orthorhombic ordered W0.5Mo0.5O3 (Amm2), substitutional chlorine on the oxygen site (Cl_O), growth conditions most conducive to defect formation
functional: ML-r2SCAN with HSE06 band edges
remark: further charges may be stable
formation energy for E_F in the middle of the band gap: 0.45 eV

orthorhombic BiAuO2 (P2_12_12_1), substitutional zinc on the bismuth site (Zn_Bi), growth conditions most conducive to defect formation
functional: ML-r2SCAN with HSE06 band edges
remark: further charges may be stable
formation energy for E_F in the middle of the band gap: 1.15 eV

orthorhombic ordered Mg0.5Cd0.5O (Pmc2_1), substitutional aluminum on the magnesium site (Al_Mg), growth conditions most conducive to defect formation
functional: ML-r2SCAN with HSE06 band edges
remark: further charges may be stable
formation energy for E_F in the middle of the band gap: -1.31 eV

orthorhombic SrZn2O3 (Immm), fluorine interstitial (F_i)
functional: an ML model of the study of a defect (r2SCAN, against HSE06's band edges)
remark: further charges may be stable
mid-gap defect formation energy in the most favourable chemical-potential limit: 1.66 eV

SrSc2S4 (Pnma), P on S's site, in the growth that favours it most
functional: ML-r2SCAN with HSE06 band edges
remark: further charges may be stable
formation energy for E_F in the middle of the band gap: 1.32 eV

tetragonal Mg2CdBeS4 (I-42m), cadmium vacancy (V_Cd), growth conditions most conducive to defect formation
functional: ML-r2SCAN with HSE06 band edges
remark: further charges may be stable
formation energy for E_F in the middle of the band gap: 1.76 eV

orthorhombic ZnInAlO4 (Cmcm), substitutional chlorine on the oxygen site (Cl_O), growth conditions most conducive to defect formation
functional: ML-r2SCAN with HSE06 band edges
remark: further charges may be stable
formation energy for E_F in the middle of the band gap: 0.74 eV

orthorhombic MnGeTe2 (Pmc2_1), tellurium-on-manganese antisite (Te_Mn), growth conditions most conducive to defect formation
functional: ML-r2SCAN with HSE06 band edges
remark: further charges may be stable
formation energy for E_F in the middle of the band gap: 1.26 eV

CdTe (F-43m), O on Te's site, in the growth that favours it most
functional: ML-r2SCAN+rVV10 with HSE06 band edges
remark: further charges may be stable
formation energy for E_F in the middle of the band gap: 1.38 eV

orthorhombic LiTaNb7Cl41 (Pnnm), substitutional boron on the chlorine site (B_Cl), growth conditions most conducive to defect formation
functional: ML-r2SCAN+rVV10 with HSE06 band edges
remark: further charges may be stable
formation energy for E_F in the middle of the band gap: 3.05 eV

monoclinic AlTaO4 (P2/c), substitutional nitrogen on the oxygen site (N_O)
functional: an ML model of the study of a defect (r2SCAN, against HSE06's band edges)
remark: further charges may be stable
mid-gap defect formation energy in the most favourable chemical-potential limit: 1.95 eV

hexagonal InFeO3 (P6_3/mmc), indium self-interstitial (In_i), growth conditions most conducive to defect formation
functional: ML-r2SCAN with HSE06 band edges
remark: further charges may be stable
formation energy for E_F in the middle of the band gap: 2.89 eV